Estimated by a model fitted to DFT

- 4H-SiC, Vac_C-mediated Cr_C diffusion, q=+2: estimated DFT-r2SCAN migration barrier 4.63 eV
- Ga1 Sb1, interstitial argon (Ar_i) diffusion, q=0: ML-predicted DFT-r2SCAN migration barrier 0.89 eV
- β-Si3N4, interstitial carbon (C_i) diffusion, q=0: ML-DFT-r2SCAN migration barrier 1.1 eV
- α-quartz GeO2, interstitial molybdenum (Mo_i) diffusion, q=+4: surrogate DFT-r2SCAN migration barrier 1.32 eV
- rhombohedral YOF, interstitial nitrogen (N_i) diffusion, q=-1: ML-predicted DFT-r2SCAN migration barrier 1.54 eV
- corundum Al2O3, Vac_Al-mediated Mn_Al diffusion, q=+1: estimated DFT-HSE06 migration barrier 2.81 eV
- hexagonal La2O3, interstitial cobalt (Co_i) diffusion, q=+3: estimated DFT-r2SCAN migration barrier 1.4 eV
- ZrO2 in P42/nmc, Ru migration by the interstitial mechanism, tetragonal, charge 0: ML-estimated DFT-HSE06 migration barrier 1.8 eV